According to ML-r2SCAN, Al5Zn7 (space group C2/m, No. 12) has a density of 5.3 g/cm³.

According to ML-r2SCAN shifted to the HSE06 gap, Al2SrTl2O7 (space group I4/mmm, No. 139) has an onset of direct absorption at 1 per μm of 2.6 eV.

According to ML-PBEsol, Hf2TiInO4 (space group P-6m2) has a net magnetic moment of 0.00 μB per atom.

According to ML-r2SCAN, Sn6Nb6Lu (space group P6/mmm, No. 191) has a states at Fermi level with spin-orbit coupling of 0.21 per eV per atom.